In3SeF7 [P3m1] by ML-r2SCAN+rVV10 -> max. phononic bandgap width 40 cm-1
orthorhombic C8H24Cl4N2Pb [Cmc2_1] by ML-r2SCAN+rVV10 -> max. phononic bandgap width 1366 cm-1